| Crystal | Functional | Specific interfacial energy [J/m²] |
|---|---|---|
| RhSi on AlSb(110) | ML-r2SCAN meta-GGA | 0.8 |
| CdS(000$\bar{1}$)/Y$_2$Au interface | ML-r2SCAN meta-GGA | -2.6 |
| Ti3Cu4 on c-BN(001) | ML-r2SCAN meta-GGA | 2.5 |
| diamond(110)/BaSi interface | ML-r2SCAN meta-GGA | 4.0 |
| Sr5Si3 on GaSb(001) | ML-r2SCAN meta-GGA | -0.9 |
| 6H-SiC(0001)/ErSi interface | ML-r2SCAN meta-GGA | 2.0 |
| SiGe(001)/Mg$_2$Cu interface | ML-r2SCAN meta-GGA | 0.5 |
| H-terminated diamond(001)/ZrGe interface | ML-r2SCAN meta-GGA | 1.7 |
| RhSn2 on AlP(110) | ML-r2SCAN meta-GGA | 1.0 |
| LaPd3 on AlGaN2(10-10) | ML-r2SCAN meta-GGA | 1.0 |
| BAs(001)/BaSi interface | ML-r2SCAN meta-GGA | -0.5 |
| In$_2$AsP(001)/WNi$_4$ interface | ML-r2SCAN meta-GGA | 0.4 |
| AlN(0001)/WN interface | ML-r2SCAN meta-GGA | -0.1 |
| TiPt3 on ZnO(0001) | ML-r2SCAN meta-GGA | 0.0 |
| BeTe(001)/PtSi interface | ML-r2SCAN meta-GGA | 0.9 |
| c-BN(110)/TaNi$_3$ interface | ML-r2SCAN meta-GGA | 3.9 |
| Si(001)/CoSn$_2$ interface, with segregated Ir | ML-r2SCAN meta-GGA | 0.4 |
| AlN(0001)/NbGe$_2$ interface | ML-r2SCAN meta-GGA | 2.4 |
| SrVO3 on SiGe(110) | ML-r2SCAN meta-GGA | -1.5 |
| ZrC on Ga2AsP(001) | ML-r2SCAN meta-GGA | 0.3 |
| 3C-SiC(001)/Sc$_5$Si$_3$ interface | ML-r2SCAN meta-GGA | 1.8 |
| CdSe(0001)/Ta$_2$B interface | ML-r2SCAN meta-GGA | 1.0 |
| MgPd on AlAs(001) | ML-r2SCAN meta-GGA | 0.7 |
| BeTe(110)/ZrRh$_3$ interface | ML-r2SCAN meta-GGA | 0.4 |
| SiGe(110)/W$_2$B interface | ML-r2SCAN meta-GGA | 1.7 |
| Zr on AlGaN2(10-10) | ML-r2SCAN meta-GGA | -2.2 |
| LaH2 on InGaP2(001) | ML-r2SCAN meta-GGA | -1.1 |
| SnP3 on Si(111), with segregated Er | ML-r2SCAN meta-GGA | -0.1 |
| WB2 on InAs(001) | ML-r2SCAN meta-GGA | 1.8 |
| Si(111)/ZrCu$_5$ interface, with segregated Er | ML-r2SCAN meta-GGA | 0.0 |
| AlGaN$_2$(10$\bar{1}$0)/YGa$_2$ interface | ML-r2SCAN meta-GGA | 1.0 |
| SiGe(110)/YSn$_3$ interface | ML-r2SCAN meta-GGA | 0.4 |